Wherever a method is named below, the value is a machine-learned estimate of what it would give, not a calculation or measurement. Some random noise has been added.

In the estimated HSE06 description of a chlorine-for-oxygen substitution neighboring a niobium-for-zinc substitution (Cl_O–Nb_Zn) in wurtzite zinc oxide (P6₃mc), the binding energy (positive if they attract) (between neutral defects) is about -1.4 eV.
We report the estimated HSE06 E_bind (neutral pair from neutral constituents, > 0 is attractive) for a nearest-neighbor Zn(i)–Sc(Al) pair in corundum (alumina) as 0.84 eV.
The predicted segregation energy per dopant atom for an extra S atom between lattice sites at the buried interface of TaB2 (AlB2 type)-covered Si(001) (remark: an idealized interface), using estimated r²SCAN, is -3.0 eV.
Next is a dopant-vacancy complex of composition Al3GeV in diamond cubic Si (Fd-3m), where estimated HSE06 puts the full dissociation energy (cost of separating the cluster into a vacancy and individual dopants, all neutral) at 3.80 eV.
For the Rh/SiGe(001) interface with one H atom in an interstitial position (remark: an idealized interface), the dopant segregation energy (positive if the dopant prefers the semiconductor interior to every interface site) at the estimated r²SCAN level of theory is -1.4 eV.
For the association energy for neutral defects (isolated defects minus complex) of a pair made of a Sb substitutional on O and a Zn interstitial defect in tetragonal strontium titanium oxide (I4/mcm, tetragonal), estimated HSE06 yields 2.75 eV.
We report the estimated r²SCAN segregation energy per atom (most stable interface position minus a position inside the semiconductor) for an extra Nb atom between lattice sites at the Gd5Si3/Si(111) interface (remark: an idealized interface) as -1.6 eV.
